- monolayer MoSe2 on RhTe2: ML-r²SCAN+rVV10 unrelaxed separation energy per unit area 0.33 J m-2
- amorphous As30Se41S29: ML-r²SCAN with HSE06's shift (remark: a learned potential made the glass; this method failed a lab check) predicted Tauc bandgap Eg 1.73 eV
- MgZnSeS [P3m1], fluorine dopant on a sulfur site (FS), growth conditions giving the lowest defect formation energy: ML-r²SCAN with HSE06 band edges (remark: further charges may be stable) midgap formation energy 0.95 eV
- ZrNi₃ contact to GaP(100): ML-r2SCAN meta-GGA specific interface energy γi 0.50 J m-2